Estimated by a model fitted to DFT

surrogate HSE06 hybrid DFT gives the zirconium–phosphorus complex (Zr_Si–P_O) in α-quartz silicon(IV) oxide (remark: shallow levels aren't counted) a (2+/1+) thermodynamic transition level above the valence band edge of 1.72 eV.
ML-predicted HSE06 hybrid DFT gives Cl on Te's site next to Sc on Zn's site in ZnTe (F-43m) a pairing energy (positive if bound) for p-type limit, E_F = E_v of 0.01 eV.
estimated r2SCAN meta-GGA predicts that W_i diffusion in gallium monoarsenide (2+ charge state) has a migration barrier of 1.4 eV.
ML-estimated r2SCAN meta-GGA predicts that Mo migration by the interstitial mechanism in AlAs (F-43m) (zinc-blende, charge 0) has a migration barrier of 1.49 eV.
ML-HSE06 hybrid DFT predicts that the fluorine–copper complex (F_O–Cu_Zr) in monoclinic hafnium zirconate (Pc) (long-range-ordered alloy) has a pairing energy (positive if bound) for (Cu_Zr–F_O)^{2-} from Cu_Zr^{3-} + F_O^{1+} of 1.12 eV.
surrogate HSE06 hybrid DFT gives P on Si's site next to interstitial H in diamond cubic Si (Fd-3m) a pairing energy (positive if bound) for (P_Si–H_i)^{0} from P_Si^{1+} + H_i^{1-} of 0.95 eV.
ML-HSE06 hybrid DFT predicts that the indium–bromine complex (In_Zn–Br_Se) in zinc monoselenide (remark: shallow levels aren't counted) has a (2+/0) thermodynamic transition level above the valence band edge of 2.21 eV.
surrogate HSE06 hybrid DFT gives the rhenium–molybdenum complex (Re_Be–Mo_Be) in wurtzite beryllium monoxide (P63mc) (remark: shallow levels aren't counted) a (2+/1+) thermodynamic transition level above the valence band edge of 4.39 eV.
estimated HSE06 hybrid DFT predicts that the tungsten–fluorine complex (W_Hf–F_O) in zircon-type hafnium(IV) silicate has a pairing energy (positive if bound) for (F_O–W_Hf)^{3-} from F_O^{1-} + W_Hf^{2-} of 0.75 eV.
ML-predicted HSE06 hybrid DFT gives the manganese–copper complex (Mn_i–Cu_i) in monoclinic hafnium(IV) oxide (P21/c) a pairing energy (positive if bound) for neutral defects of 1.47 eV.
ML-predicted HSE06 hybrid DFT predicts that the nitrogen–indium complex (N_O–In_Al) in theta-aluminum(III) oxide (C2/m) (remark: shallow levels aren't counted) has a (1+/0) thermodynamic transition level above the valence band edge of 1.31 eV.
ML-estimated r2SCAN meta-GGA predicts that Mg_i diffusion in bixbyite yttrium sesquioxide (neutral charge state) has a migration barrier of 1.03 eV.